ML-DFT-HSE06 gives a Cl substitutional on Se in monoclinic Sn2P2Se6 (#14) (remark: further charges may be stable) a (0/1-) defect level above the top of the valence band of 1.01 eV.
ML-r2SCAN+rVV10 with HSE06 band edges gives Sr on Al's site in SrAl2O4 (P21/c) (remark: further charges may be stable) a (0/1-) defect level above the top of the valence band of 2.06 eV.
ML-DD-RSH-CAM predicts that antisite Cu on the Mn sublattice in tetragonal CuMn2GaSe4 (#121) (remark: further charges may be stable) has a (0/1-) defect level above the top of the valence band of 1.42 eV.
ML-r2SCAN with HSE06 band edges predicts that an Al substitutional on Mg in rhombohedral Sr3MgPtO6 (#167) (remark: further charges may be stable) has a (0/1-) defect level above the top of the valence band of 3.08 eV.
ML-DFT-HSE06 gives a C substitutional on N in hexagonal Zn2MoSiN4 (#194) (remark: further charges may be stable) a (0/1-) defect level above the top of the valence band of 0.10 eV.
ML-r2SCAN+rVV10 with HSE06 band edges gives a vacancy on the K sublattice in trigonal K2Pt(SH)6 (#147) (remark: further charges may be stable) a (0/1-) defect level above the top of the valence band of 0.93 eV.
ML-r2SCAN with HSE06 band edges predicts that a vacancy on the O sublattice in triclinic LuWO4Cl (#2) (remark: further charges may be stable) has a (0/1-) defect level above the top of the valence band of 4.45 eV.
ML-DFT-HSE06 predicts that a Hf substitutional on Ti in monoclinic TiO2 (#14) (remark: further charges may be stable) has a (0/1-) defect level above the top of the valence band of 3.89 eV.
ML-r2SCAN with HSE06 band edges predicts that Zr on Si's site in Cu2CdSiTe2S2 (Fmm2) (remark: further charges may be stable) has a (0/1-) defect level above the top of the valence band of 1.17 eV.
ML-r2SCAN+rVV10 with HSE06 band edges gives Co on Sc's site in ScOCl (Pmmn) (remark: further charges may be stable) a (0/1-) defect level above the top of the valence band of 2.31 eV.
ML-DFT-HSE06 gives N vacancy in Ga17O21N3 (P1) (remark: further charges may be stable) a (0/1-) defect level above the top of the valence band of 3.82 eV.
ML-r2SCAN with HSE06 band edges gives interstitial B in BOF (R-3m) (remark: further charges may be stable) a (0/1-) defect level above the top of the valence band of 6.43 eV.
ML-r2SCAN with HSE06 band edges gives antisite Sc on the S sublattice in monoclinic NaScS2 (#15) (remark: further charges may be stable) a (0/1-) defect level above the top of the valence band of 2.54 eV.
ML-r2SCAN+rVV10 with HSE06 band edges predicts that interstitial P in tetragonal Sr4P2O (#139) (remark: further charges may be stable) has a (0/1-) defect level above the top of the valence band of 0.98 eV.
ML-DFT-HSE06 gives antisite Cu on the Ge sublattice in trigonal BaCu2GeS4 (#152) (remark: further charges may be stable) a (0/1-) defect level above the top of the valence band of 0.57 eV.
ML-r2SCAN with HSE06 band edges predicts that a vanadium substitutional on Zr in triclinic ordered Hf0.875Zr0.125O2 (#1) (remark: further charges may be stable) has a (0/1-) defect level above the top of the valence band of 2.78 eV.
ML-DD-RSH-CAM gives Te vacancy in MnP2Te3 (C2) (remark: further charges may be stable) a (0/1-) defect level above the top of the valence band of 0.78 eV.
ML-r2SCAN+rVV10 with HSE06 band edges predicts that Nb on Mo's site in Cu2MoS4 (P-42m) (remark: further charges may be stable) has a (0/1-) defect level above the top of the valence band of 0.56 eV.
ML-r2SCAN with HSE06 band edges gives a Sn substitutional on As in monoclinic Mg2Si2As3P (#5) (remark: further charges may be stable) a (0/1-) defect level above the top of the valence band of 1.03 eV.
ML-r2SCAN with HSE06 band edges gives a Co substitutional on O in triclinic SrY2Si3O10 (#2) (remark: further charges may be stable) a (0/1-) defect level above the top of the valence band of 4.57 eV.
ML-DD-RSH-CAM gives a Li substitutional on Zn in cubic ordered Cd0.875Zn0.125S (#216) (remark: further charges may be stable) a (0/1-) defect level above the top of the valence band of 0.45 eV.
ML-r2SCAN with HSE06 band edges predicts that Al on Hf's site in Ca2HfO4 (Pbam) (remark: further charges may be stable) has a (0/1-) defect level above the top of the valence band of 1.25 eV.
ML-DFT-HSE06 gives a N substitutional on O in rhombohedral Na3Ag3W2O6F6 (#148) (remark: further charges may be stable) a (0/1-) defect level above the top of the valence band of 1.30 eV.
ML-r2SCAN with HSE06 band edges gives interstitial O in orthorhombic Zn2TiO4 (#62) (remark: further charges may be stable) a (0/1-) defect level above the top of the valence band of 2.62 eV.